Values estimated by a neural network for materials that may not exist:

Q: What does ML-HSE06 + SOC give for the junction between AlxGa1−xAs (x = 0.25) and InP on InP(110) (remark: this method failed a lab check)?
A: The CBO (InP relative to Al0.25Ga0.75As) is 0.06 eV.

Task: estimate the ML-r2SCAN+rVV10 with HSE06 band edges result for TiN(001) on HfO2(−111) (baddeleyite structure).
Answer: ΦBn 1.28 eV